{"formula": "Au2 Ca8 La1 Rh2", "sg": "Pmmn, No. 59", "xc": "ML-DFT-r2SCAN", "shear modulus μ [GPa]": 14.4}
{"formula": "Ba2PdF6", "sg": "C2/m", "case": "at 300 K", "xc": "ML-DFT-r2SCAN", "isotopically pure κph [W m⁻¹ K⁻¹]": 1.45}
{"formula": "strontium nitride fluoride (Sr2NF)", "sg": "Fd-3m, No. 227", "case": "Te_{N}", "xc": "ML-DFT-HSE06", "remark": "further charges may be stable", "donor level (0/+1) above Ev [eV]": 2.37}
{"formula": "Pm-3m SrTl(111) on P6/mmm LaCu2(10-11)", "xc": "ML-r2SCAN+rVV10", "remark": "this method failed a lab check", "work of separation W_sep [J/m²]": 1.67}